Properties predicted by machine learning (not calculations).

Task: estimate the ML-DFT (PBEsol) result for C15 ScFe₂.
Answer: bulk resistivity at room temperature 20.3 μΩ cm

Q: What does ML-r2SCAN meta-GGA give for Ba₂Nb₄O₉ (space group #147)?
A: The modulus of rigidity (G) is 62 GPa.

Task: estimate the ML-r2SCAN meta-GGA result for RaMg2Au2Sn2 (space group R-3m).
Answer: bare plasma frequency ωpl 3.90 eV

Task: estimate the ML-r²SCAN+rVV10 result for Tm3SeS (space group P-3m1) (remark: without LO-TO splitting).
Answer: highest phonon wavenumber at q = 0 (without LO–TO splitting) 289 cm^-1

Q: What does ML-HSE06 hybrid DFT give for a F dopant on an O site (F_O) in Nd₂(SO₃)₃ (space group #62) (remark: further charges may be stable; 4f levels left out)?
A: The (+1/0) defect level above the top of the valence band is 2.35 eV.

Q: What does ML-r²SCAN+rVV10 give for C₂₀H₁₅N₂OP (space group #2)?
A: The predicted bandgap is 2.95 eV.

Q: What does ML-r2SCAN meta-GGA give for amorphous Sr53Si47 oxynitride with 30% N (remark: a learned potential made the glass)?
A: The static dielectric constant is 11.3.

Q: What does ML-r2SCAN meta-GGA give for an YNi contact on c-BN (110)?
A: The areal energy density of the interface is 2.66 J m⁻².

Q: What does ML-HSE06 hybrid DFT give for amorphous silicon aluminum yttrium oxynitride (Al/(Si+Al+Y) = 0.3, Y/(Si+Al+Y) = 0.09, N/(N+O) = 0.25) (remark: a learned potential made the glass)?
A: The predicted bandgap with tail states is 4.66 eV.

Task: estimate the ML-r2SCAN meta-GGA result for MgRuBi (space group #129).
Answer: bare plasma frequency ωpl 3.60 eV

Task: estimate the ML-r2SCAN meta-GGA result for Ba₆RuIrPt₂ (space group #146).
Answer: bulk modulus K 28.8 GPa

Task: estimate the ML-HSE06 hybrid DFT result for a-Si₀.₆₄Ba₀.₂₉Mg₀.₀₇O₁.₆₄ (remark: a learned potential made the glass).
Answer: predicted bandgap with tail states 5.40 eV

Q: What does ML-r²SCAN+rVV10 give for amorphous Si44Al42B14 oxide (remark: a learned potential made the glass)?
A: The mass per unit volume is 2.44 g/cm³.

Q: What does ML-r2SCAN meta-GGA give for the Ag₄Y₂O₅(100) surface (space group #52)?
A: The ionization potential (IP) is 5.11 eV.

Task: estimate the ML-r2SCAN meta-GGA result for FrSb(SO₄)₂ (space group #147).
Answer: predicted bandgap 4.41 eV

Task: estimate the ML-r2SCAN meta-GGA result for RbBaSrNF₂ (space group #164).
Answer: ε(0) 22.3

Task: estimate the ML-r2SCAN meta-GGA result for Nb3ZnNi4Sn2Pd2 (space group P-3m1).
Answer: ΔHf -0.26 eV atom⁻¹

Task: estimate the ML model of a dielectric-dependent hybrid + spin-orbit coupling result for SrZr0.5Ti0.5O3/CaSn0.75Ge0.25O3 on Ba0.5Pb0.5Hf0.5Ti0.5O3(001) (remark: this method failed a lab check).
Answer: conduction band offset Ec(CaSn₀.₇₅Ge₀.₂₅O₃) − Ec(SrZr₀.₅Ti₀.₅O₃) -0.79 eV

Task: estimate the ML-r2SCAN meta-GGA result for a-Si₀.₅₉Al₀.₂₇Ta₀.₁₄O₁.₉₄ (remark: a learned potential made the glass).
Answer: predicted bandgap with tail states 3.88 eV

Q: What does ML-r2SCAN meta-GGA give for the Dy₅Ag₂Zn₉(118) surface (space group #71)?
A: The work function Φ is 3.60 eV.

Q: What does ML-r2SCAN meta-GGA give for PtAl2 on AlSb(110)?
A: The areal energy density of the interface is 0.80 J m⁻².

Task: estimate the ML-r2SCAN meta-GGA result for the Bi₈SiF₆(131) surface (space group #12).
Answer: surface formation energy 0.13 J m⁻²

Q: What does ML-r2SCAN meta-GGA give for Nb₂₄SiP₇ (space group #62)?
A: The bare plasma frequency ωpl is 2.04 eV.

Q: What does ML-r²SCAN+rVV10 give for P6/mmm NbAu2(10-10) on Fm-3m Rh(111) (remark: this method failed a lab check)?
A: The work of interfacial separation is 5.25 J m⁻².

Q: What does ML-RPBE give for the (110) surface of Rh7As (space group Fm-3m)?
A: The DFT-RPBE adsorption energy E_ads of H is -0.47 eV.

Q: What does ML-r2SCAN meta-GGA give for ScTa₃Co₆Ni₁₂Rh₂ (space group #160)?
A: The r2SCAN plasma frequency is 2.30 eV.

Task: estimate the ML-RPBE result for the (001) surface of Zr2Ti (space group I4/mmm).
Answer: RPBE Ead(CH₃) 0.10 eV

Task: estimate the ML-r2SCAN meta-GGA result for a Ti₅Ge₃ contact on 6H-SiC (0001̄).
Answer: areal energy density of the interface 1.95 J m⁻²

Task: estimate the ML-r2SCAN meta-GGA result for Mg5Rh6Ge (space group Immm).
Answer: predicted bandgap 0.00 eV

Q: What does ML-HSEsol give for Hg₃SeTe₂ (space group #15)?
A: The predicted bandgap is 0.41 eV.

Q: What does ML-r²SCAN+rVV10 with HSE06 band edges give for Fm-3m Rh(110) on Pmn21 Cu2HgSiS4(010) (remark: this method failed a lab check)?
A: The Schottky barrier to the conduction band is 0.74 eV.

Task: estimate the ML-r2SCAN meta-GGA result for DyAu₂Zn₂ (space group #129).
Answer: bulk modulus K 106 GPa